Estimates, from a fitted model

# ML-estimated low-frequency dielectric constant; ML-estimated band gap energy [eV]; ML-estimated bulk modulus K [GPa]; ML-estimated volume per atom [Å³]; ML-estimated electronic dielectric constant
Ti0.25Zr0.235Nb0.015Hf0.25Sn0.25O2: 27.9 3.66 181 11.45 4.76
MgPtSO6: 7.2 2.76 82 11.68 3.66
Mg1.92P0.036N0.144O0.9: 12.0 2.79 100 12.66 4.72
ScGaCd0.6Mn0.4O4: 12.8 3.42 172 12.06 3.83
CuSi<sub>5</sub>O<sub>11</sub>: 5.1 3.89 67 12.36 2.49
Sr<sub>2</sub>ZnSeO<sub>6</sub> (No. 12): 14.7 3.91 135 12.12 3.72
Co<sub>2</sub>Ge<sub>2</sub>Sb<sub>2</sub>O<sub>9</sub>: 9.4 2.91 67 13.62 3.76
Li2TiZnO4: 10.9 4.07 92 10.46 3.62